Approximate values from a learned model for materials that may not exist (not first-principles results).

[ML-DFT-r2SCAN] solid solution of boron in iridium at a temperature of 600 K: free energy of grain boundary segregation = -1.67 eV